Within ML-r²SCAN, cubic Sr2CaReO6 [Fm-3m, no. 225] is found to have a bare plasma frequency ωpl of 1.53 eV. a trigonal Hf4CN3(0001) slab [P3m1, no. 156] was studied in ML-r²SCAN, where its surface energy σ equals 2.41 J/m². A substitutional F impurity at the S site in cubic copper niobium sulfide [P-43m, no. 215] (in the growth that favours it most) was studied in ML-r2SCAN with HSE06 band edges (remark: further charges may be stable), where its formation energy for EF in the middle of the band gap equals 1.81 eV. tetragonal Sc12GaCu3 [P4/mmm, no. 123] was studied in ML-r²SCAN, where its bare plasma frequency ωpl equals 1.87 eV. The (11-2) surface of La5Ir2O12 [C2/m] was studied in ML-r²SCAN, where its energy of adsorption of NH3 (r²SCAN meta-GGA) equals -1.41 eV. Within an ML model of a learned potential, amorphous Si0.76Sr0.24O1.071N0.459 is found to have a density ρ of 3.09 g/cm^3. Within ML-r²SCAN, a neutral vacancy on the Ta sublattice in cubic ZrTaNbIr [F-43m, no. 216] (Ta-rich) is found to have a defect formation energy of 2.47 eV. cubic Ti3Ag [Pm-3n, no. 223] was studied in ML-r²SCAN (remark: without LO-TO splitting), where its ω_max(Γ) equals 288 cm⁻¹.